# Neural-network predictions for real and hypothetical materials (not simulated directly)

crystal & symmetry & method & remark & estimated electronic band gap [eV] \\
\hline
SrPb(OH)2Br2 & Cm & ML-HSE06 & - & 4.4 \\
double perovskite Ca$_{2}$GaNbO$_{6}$ & - & ML-DD-RSH-CAM with spin-orbit coupling & - & 6.4 \\
Bi$_{11}$Co$_{12}$SbO$_{36}$ & P1, No. 1 & ML-HSE06 & - & 2.3 \\
TlLa$_{2}$AgS$_{4}$ & Cmcm, No. 63 & ML-HSE06 & - & 2.3 \\
La$_{20}$CoSi$_{2}$Sn$_{6}$Rh$_{3}$ & P4mm, No. 99 & ML-HSE06 & - & 0.0 \\
CuInGaON$_{2}$ & Cc, No. 9 & ML-G0W0 with spin-orbit coupling & - & 0.9 \\
PbCa$_{3}$Sb$_{8}$Te$_{12}$ & P1, No. 1 & ML-HSEsol & - & 0.6 \\
Mg$_{3}$ZnIn$_{8}$Te$_{16}$ & P$\bar{4}$m2, No. 115 & ML-HSE06 & - & 1.3 \\
La$_{6}$SCl$_{8}$ & R$\bar{3}$, No. 148 & ML-HSE06 & - & 0.0 \\
Rb$_{3}$AgMn$_{2}$Cl$_{9}$ & P$\bar{3}$m1, No. 164 & ML-HSE06 & - & 0.0 \\
bismuth orthotantalate (BiTaO$_{4}$) & P2/c, No. 13 & ML-HSEsol & - & 3.9 \\
Na$_{3}$Cu(CO$_{3}$)(PO$_{4}$) & P2$_{1}$, No. 4 & ML-HSE06 & - & 3.9 \\
yttrium orthotantalate (YTaO$_{4}$) & Cmcm, No. 63 & ML-HSE06 & - & 4.9 \\
InSi$_{2}$Sb & I$\bar{4}$2d, No. 122 & ML-HSE06 & - & 0.9 \\
Ba$_{3}$Li$_{6}$Hf$_{2}$TiS$_{12}$ & I$\bar{4}$2m, No. 121 & ML-HSE06 & - & 3.2 \\
NdCe$_{5}$N$_{6}$ & C2/m, No. 12 & ML-HSE06 & 4f levels left out & 0.0 \\
BeGa2GeN4 & Pmn21 & ML-HSE06 & - & 4.1 \\
Sc2S3 & P6322 & ML-HSE06 & - & 2.2 \\
ScTaCo$_{2}$Bi$_{2}$ & I$\bar{4}$2d, No. 122 & ML-HSE06 & - & 1.3 \\
BeAlGaSi$_{9}$C$_{8}$N$_{4}$ & P$\bar{1}$, No. 2 & ML-HSE06+D3 & - & 3.1 \\
C5H6AsP3O3 & P21/m & ML-HSE06 & - & 4.5 \\
C$_{4}$H$_{10}$ZnKN$_{2}$O$_{7}$ & P2/c, No. 13 & ML-HSE06 & - & 6.0 \\
Y$_{2}$Si$_{4}$CN$_{6}$ & P2$_{1}$/c, No. 14 & ML-HSE06 & - & 4.4 \\
Fe$_{3}$V(AsO$_{4}$)$_{4}$ & Pm, No. 6 & ML-HSE06 & - & 2.6 \\
Cs$_{2}$CdAs$_{2}$O$_{7}$ & Pnma, No. 62 & ML-HSE06 & - & 4.8 \\
Hf$_{2}$Mo$_{2}$N & P3, No. 143 & ML-HSE06 & - & 0.0 \\
C12H18Br2N2O2 & P-1 & ML-HSE06 & - & 4.2 \\
AuPt$_{5}$Y & P4/mmm, No. 123 & ML-HSE06 & - & 0.0 \\
K$_{3}$Na$_{2}$ReO$_{6}$ & C2/m, No. 12 & ML-HSE06 & - & 3.7 \\
monoclinic PbTb2Se4 & P2/m, monoclinic & ML-HSE06 & 4f levels left out & 2.2 \\
Be$_{3}$ZnSn$_{3}$GeN$_{8}$ & Pc, No. 7 & ML-evGW0 & - & 3.1 \\
KPtAsO2 & P21 & ML-HSE06 & - & 2.6 \\